Approximate values from a learned model for possibly hypothetical materials

When LaGaMoO6 (P312) is calculated with ML-r²SCAN, the largest shear d is 23.1 pC/N. When AgHoS2 (I-42d) is calculated with ML-r²SCAN and HSE06, the largest shear d is 13.4 pC/N. We ran ML-r²SCAN on CuSiWO6 (P42nm) and found that its largest shear d is 4.8 pC/N. We ran ML-r²SCAN+U and HSE06 on MgGa3O9 (Cc) and found that its largest shear d is 11.6 pC/N. When CaY2O(BO3)2 (R32) is calculated with ML-r²SCAN, the largest shear d is 15.7 pC/N. We ran ML-r²SCAN on BaSeF6 (Fdd2) and found that its largest shear d is 23.9 pC/N. We ran ML-r²SCAN and HSE06 on Cu2ZrF8 (I222) and found that its largest shear d is 2.78 pC/N. We ran ML-r²SCAN on Mn2GeO4 (I-42d) and found that its largest shear d is 12.1 pC/N. We ran ML-r²SCAN on ZrCr2O8 (Pm) and found that its largest shear d is 9.9 pC/N. We ran ML-r²SCAN+rVV10 and r²SCAN on ordered Mg0.5Cd0.5Te (Cm) and found that its largest shear d is 6.9 pC/N. When Nb3FeO7 (P21) is calculated with ML-r²SCAN+U and PBEsol+U, the largest shear d is 10.8 pC/N. We ran ML-r²SCAN on Ge6H5C3N3 (Aea2) and found that its largest shear d is 5.8 pC/N.